compound & symmetry & method & result \\
\hline
Ag9As6PbN3 & P2/m & ML-r2SCAN+rVV10 & total solar absorptance of an opaque surface 53 % \\
Ba₅As₃O₁₂F & P6₃/m & ML-r2SCAN+rVV10 & modulus of elasticity in tension 76 GPa \\
Ta-Nb-Sn compound Ta₄Nb₃Sn & Cmcm & ML-DFT-r2SCAN & density 13 g/cc \\
Ba-Sr-La-Ni compound BaSr₂LaNi & P4/mmm & ML-DFT-r2SCAN & hyperbolic spectral bandwidth Δ(ħω) 0.00 eV \\